Estimates, from a fitted model

Columns: ML-estimated C33 [GPa]; ML-estimated shear modulus G [GPa]; ML-estimated atomic volume Ω [Å³/atom]
GeC: 405, 160, 11.92
chromium nickel oxide (CrNiO₂): 472, 74, 10.23
Sr2Tl9P3C2O15: 64, 15, 17.92
hexagonal Sr₄CaAs₃O₁₂F (P6₃/m): 164, 38, 14.71
iron copper oxide (Fe₁.₉₄Cu₀.₀₆O₃): 290, 74, 10.15
dysprosium hafnium zirconium oxide (Dy₂Hf₂Zr₂O₁₁): 294, 90, 12.59
trigonal AlNO₄ (P3₂21): 48.8, 18, 13.06
Er0.2Yb0.8: 32.0, 12, 38.8
intermetallic Sc₂Re: 169, 40, 20.1
LuMn₂B₂C: 309, 110, 10.61
intermetallic Tl₀.₇₅Cd₀.₂₅: 54, 5.9, 26.8
europium magnesium cobalt oxide (Eu₂MgCo₇O₁₁): 235, 55, 11.28
lithium scandium thallium fluoride (Li₂Sc₂TlF₉): 107, 27, 12.99
Sn6GeO8: 98, 23, 18.31
Tb0.25Y0.75: 72, 24, 32.6
Sr(HO)₂: 35.5, 20, 11.96
hexagonal YSi₂Ni₃ (P6/mmm): 285, 80, 14.01
Cd₅As₃F: 87, 23, 22.2
H₄LiY: 110, 45, 9.44
Nd₄Ho₃Te₂P₃O₁₆: 192, 50, 14.84
CaIF: 20.7, 15, 25.0
intermetallic V₁.₀₅Ni₀.₉₅: 328, 80, 12.15
YYb₂Ge₂C: 147, 47, 20.5
tetragonal YbNO₄ (I4₁/amd): 131, 32, 11.88